Surrogate-model predictions

{"formula": "tetragonal magnesium silicon arsenide (110)/monoclinic protactinium oxytribromide (10-1) stack", "xc": "estimated r2SCAN+rVV10", "work of separation [J/m2]": 0.4}
{"formula": "hexagonal Ti₂InN(0001)/cubic HoTl(111) stack", "xc": "estimated r2SCAN+rVV10", "work of separation [J/m2]": 3.02}
{"formula": "titanium disilicide (001) (Fddd)/hexagonal AlTi₄N₃(0001) stack", "xc": "estimated r2SCAN+rVV10", "work of separation [J/m2]": 4.5}
{"formula": "cubic MgPd(111)/hexagonal niobium diboride (10-11) stack", "xc": "estimated r2SCAN+rVV10", "work of separation [J/m2]": 2.63}
{"formula": "cubic Ti₃AlC(100)/tetragonal V₃S(100) stack", "xc": "estimated r2SCAN+rVV10", "work of separation [J/m2]": 3.38}
{"formula": "silver(001)/B-terminated rhenium diboride (0001) (rhenium diboride type)", "xc": "estimated r2SCAN+rVV10", "remark": "this method has passed no lab check, and failed one on pairs that react", "work of separation [J/m2]": 1.79}
{"formula": "P63/mmc Pt2B(10-10) on Pm-3m YAg(111)", "xc": "estimated r2SCAN+rVV10", "work of separation [J/m2]": 3.39}
{"formula": "Fm-3m Au(111) on P63/mmc Be(10-10)", "xc": "estimated r2SCAN+rVV10", "work of separation [J/m2]": 2.84}
{"formula": "Ni(111) on Mo2N(101) (anti-anatase structure)", "xc": "estimated r2SCAN+rVV10", "remark": "this method has passed no lab check, and failed one on pairs that react", "work of separation [J/m2]": 3.68}
{"formula": "hexagonal cobalt(0001)/cubic rubidium hexachlorotellurate (111) stack", "xc": "estimated r2SCAN+rVV10", "remark": "this method failed a lab check: work of separation", "work of separation [J/m2]": 0.72}
{"formula": "cubic Sr₃SnO(110)/cubic indium arsenide (110) stack", "xc": "estimated r2SCAN+rVV10", "remark": "this method failed a lab check: work of separation", "work of separation [J/m2]": 0.9}
{"formula": "Fm-3m LaH2(111) on Pm-3m HoTl(111)", "xc": "estimated r2SCAN+rVV10", "work of separation [J/m2]": 1.5}
{"formula": "rhombohedral nickel subsulfide (10-11)/cubic sodium oxide (110) stack", "xc": "estimated r2SCAN+rVV10", "remark": "this method failed a lab check: work of separation", "work of separation [J/m2]": 0.94}
{"formula": "cubic terbium monotelluride (100)/hexagonal boron nitride (0001) stack", "xc": "estimated r2SCAN+rVV10", "remark": "this method failed a lab check: work of separation", "work of separation [J/m2]": 0.31}
{"formula": "tetragonal indium(110)/cubic vanadium(100) stack", "xc": "estimated r2SCAN+rVV10", "work of separation [J/m2]": 2.98}
{"formula": "Fd-3m NdPt2(100) on F-43m VFeSb(110)", "xc": "estimated r2SCAN+rVV10", "remark": "this method failed a lab check: work of separation", "work of separation [J/m2]": 2.93}